| formula | space group | case | method | remark | result |
|---|---|---|---|---|---|
| Pr2MgIn2Ga2O10 | P42/mnm | - | ML-DFT (r2SCAN) | - | formation energy from the elements -2.6 eV per atom |
| Pt | - | isolated Sn solute atom | ML-DFT (r2SCAN) | - | E_sol relative to the pure solute element -1.4 eV |
| a-Ge0.3Sb0.19Te0.51 | - | - | ML-r2SCAN+rVV10 | a learned potential made the glass | density (d) 5.7 g/cc |
| Si0.25Ge0.75/In0.6875Ga0.3125P heterojunction on In0.048Ga0.952As(110) | - | - | ML-HSE06 + SOC | this method failed a lab check | conduction band offset of In0.6875Ga0.3125P with respect to Si0.25Ge0.75 0.1 eV |
| Ca3LaAs3 | P213 | temperature: 300 | ML-DFT (r2SCAN) | - | r2SCAN-BTE orientationally averaged lattice thermal conductivity at 300 K in the isotopically pure limit 1.7 W/m-K |
| interface between Mo5Si3 and GaP(110) | - | - | ML-DFT (r2SCAN) | - | interfacial energy γ 1.5 J/m2 |
| Sb2PS2 (2L) | - | - | ML-r2SCAN+rVV10 | this method failed a lab check | interfacial work of separation 0.34 J/m2 |
| ordered CdSe0.8S0.2 | Cmmm | (100) surface | ML-DFT (r2SCAN) | - | E_surf 0.3 J/m2 |
| SrSnO3/PbTi0.5Ge0.5O3 heterojunction on PrScO3(001) | - | - | an ML model of a dielectric-dependent hybrid + SOC | this method failed a lab check | conduction band offset of PbTi0.5Ge0.5O3 with respect to SrSnO3 0.3 eV |
| Sr3Au2 | P4/mbm | (211) surface | ML-DFT (r2SCAN) | - | WF 2.6 eV |
| a-Sm0.9Sc0.1O1.5/GaN insulator-semiconductor interface | - | - | ML-r2SCAN with hybrid band edges | a learned potential made the glass; this method failed a lab check; 4f levels left out | electron barrier height 1.3 eV |
| YZr4Co5 | P4/mmm | (001) surface | ML-DFT (r2SCAN) | - | WF 2.7 eV |
| BaYB12 | I-43m | - | ML-DFT (r2SCAN) | - | plasma frequency 3.5 eV |
| Cr2SnTe2Se2 | Cmmm | - | ML-DFT (r2SCAN) | - | resistivity ρ at 300 K 88 μΩ-cm |
| In0.75Ga0.25As/InP heterojunction on In0.75Al0.25As(001) | - | - | ML-HSE06 + SOC | this method failed a lab check | valence band offset of In0.75Ga0.25As with respect to InP 0.4 eV |
| Ce2ZnTe4 | P4/nmm | - | ML-hybrid DFT (HSE06) | - | estimated Eg 0.5 eV |
| AlZn2Ga3Ge2Pt8 | P-62m | - | ML-DFT (r2SCAN) | - | formation energy from the elements -0.6 eV per atom |
| K3SrLa3SnSe8 | P-1 | Mn atom occupying a K lattice site | an ML model of the study of a defect (r2SCAN, against HSE06's band edges) | further charges may be stable | defect formation energy at mid-gap under the most favorable growth conditions 0.9 eV |
| trigonal MgCl2(0001) on a tetragonal Ga2AsP(100) [zincblende (110)] substrate, lattice match 2 | - | - | ML-r2SCAN+rVV10 | this method failed a lab check | separation work 0.2 J/m2 |
| Ca3FeO | Cmcm | Fe and Ca on each other's sites, charge: 0 | ML-DFT (r2SCAN) | - | antisite pair formation energy (nearby sites) 2.9 eV |
| Ca3HfMg3ZrO10 | P-1 | neutral O monovacancy, O-rich | ML-DFT (r2SCAN) | - | energy of formation 7.1 eV |
| In3RuN4 | R3m | - | ML-hybrid DFT (HSE06) | - | estimated Eg 0.0 eV |
| Y3Zr10Sc2Zn15 | P3m1 | - | ML-DFT (r2SCAN) | - | modulus of rigidity (G) 48 GPa |
| interface between Ti2In5 and Ge(111) | - | - | ML-DFT (r2SCAN) | - | interfacial energy γ 0.7 J/m2 |
| SmPd6Ge4 | I4/mmm | - | ML-DFT (r2SCAN) | - | plasma frequency 3.9 eV |
| Mg3TiO5 | C2/m | Ta atom occupying a Ti lattice site | ML-r2SCAN with HSE06 band edges | further charges may be stable | (+/0) CTL above the VBM 3.9 eV |
| La2GaScO6 | P21/c | - | ML-hybrid DFT (HSE06) | - | total (electronic + ionic) dielectric constant 27 |
| Ba2Sr4W3O9F12 | Cc | - | ML-hybrid DFT (HSE06) | - | high-frequency dielectric constant 2.8 |
| ZrTaCN | P4/nmm | - | ML-DFT (r2SCAN) | - | resistivity ρ at 300 K 28 μΩ-cm |
| Co0.51Fe0.4Nb0.09 metallic glass | - | - | ML-DFT (r2SCAN) | a learned potential made the glass; the modulus is about 15% above a fully relaxed glass's | elastic modulus 157 GPa |
| C7H10Zr2O5 | P-1 | - | ML-hybrid DFT (HSE06) | - | estimated Eg 4.7 eV |
| AlSb2S4Br | C2/m | - | ML-r2SCAN+rVV10 | - | effective mass (holes) 0.8 m0 |